GaAs/In₀.₇₅Al₀.₁₂₅Ga₀.₁₂₅As₀.₀₆₂₅P₀.₉₃₇₅, (001) orientation, at the in-plane lattice constant of GaSb was studied in ML-HSE06 with spin–orbit coupling (remark: this method failed a lab check), where its hole barrier from GaAs into In₀.₇₅Al₀.₁₂₅Ga₀.₁₂₅As₀.₀₆₂₅P₀.₉₃₇₅ equals 0.50 eV. F on S's site in Ca2P2S6 (P21/c) was studied in ML-r2SCAN with HSE06 band edges (remark: further charges may be stable), where its (0/-) defect level above the top of the valence band equals 1.91 eV. glassy Ti₂₀.₉Ge₈.₂Y₃.₁Al₂.₁O₆₅.₈ was studied in ML-r2SCAN+rVV10 (remark: a learned potential made the glass), where its elastic modulus equals 107 GPa. ScHfAs (P4/nmm) was studied in ML-r2SCAN+rVV10, where its shear modulus of elasticity equals 65 GPa. Within ML-r2SCAN+rVV10 with HSE06 band edges, Fm-3m HfO2(110) on Fm-3m BaS(100) is found to have a hole barrier from HfO₂ into BaS of -1.23 eV. Si at the Ga position in ZnGa₃ON₃ (P1) was studied in an ML model of the study of a defect (r2SCAN, against HSE06's band edges) (remark: further charges may be stable), where its ΔE_f of the defect at midgap under optimal growth conditions for its formation equals -0.37 eV. Within ML-DFT (r2SCAN), MnSi₄O₂Se₄ (I4̄m2) is found to have a shear modulus of elasticity of 15.5 GPa. Ru(0001) on KTaO3(110) (cubic perovskite structure) was studied in ML-r2SCAN+rVV10 (remark: this method failed a lab check), where its ideal work of separation equals 1.24 J/m^2. Within ML-DD-RSH-CAM, Li on Mg's site in LaMg3Bi3 (R-3) (remark: further charges may be stable) is found to have a (0/-) defect level above the top of the valence band of 0.00 eV. Within ML-DFT (r2SCAN), Sr₄Ga₈Ag₆PdPt (I4mm) is found to have a predicted bandgap energy of 0.00 eV. Within ML-HSE06 on a learned potential's paths, Lu vacancy diffusion in Lu₂Zr₂O₇ (Fd3̄m) (ion charge: 3, path: the easiest) is found to have a migration energy of 2.18 eV. Within ML-HSE06 with spin–orbit coupling, MgS/Al₀.₆₂₅Ga₀.₃₇₅As₀.₅Sb₀.₅, (110) orientation, at the in-plane lattice constant of AlP₀.₅Sb₀.₅ (remark: this method failed a lab check) is found to have an electron barrier from MgS into Al₀.₆₂₅Ga₀.₃₇₅As₀.₅Sb₀.₅ of -0.01 eV. Within ML-DFT (r2SCAN), Sc₄Cu₃ (I4/mmm) is found to have an E_form of -0.16 eV atom⁻¹. Within ML-DFT (r2SCAN), Ac6Mn4ZnGe3N4 (P4mm) is found to have an intrinsic resistivity at 300 K of 118 uOhm cm. Zn at the Ge position in germanium(IV) sulfide (I4₁/acd) was studied in ML-hybrid DFT (HSE06) (remark: further charges may be stable), where its (0/-) defect level above the top of the valence band equals 1.09 eV. Within ML-r2SCAN+U, SnVF4 (C2/c) is found to have a conduction-band effective mass of 0.78 mₑ. Within ML-DFT (r2SCAN), the Sr₂Rh₂Zn(001) surface (Immm) is found to have a surface energy γ of 0.68 J/m^2. KGdTe₂ (R3̄m) (temperature: 300 K) was studied in ML-r2SCAN+rVV10, where its κ_lat without phonon-isotope scattering equals 3.22 W/m·K. the RuSn(211) surface (Pm3̄m) was studied in ML-DFT (PBEsol), where its surface energy γ equals 1.37 J/m^2. Within ML-DFT (r2SCAN), Ba₃MgAl₂P₂N₈ (Pmn2₁) is found to have a static relative permittivity of 14.4. Within ML-DFT (r2SCAN), a dilute Nb solute in Ir (P63/mmc) is found to have an E_sol relative to the pure solute element of -2.20 eV. Within ML-r2SCAN+rVV10 with HSE06 band edges, F-43m TiNiSn(110) on P3121 AlPO4(10-10) is found to have a hole barrier from TiNiSn into AlPO₄ of 5.67 eV. orthorhombic RuAl₂(001) on cubic Cu(100), lattice match 3 was studied in ML-r2SCAN+rVV10 (remark: this method failed a lab check), where its ideal work of separation equals 3.24 J/m^2. Within ML-DFT (r2SCAN), LiCo2Cu2SbSe6 (P4mm) is found to have a plasma frequency ω_p of 1.65 eV.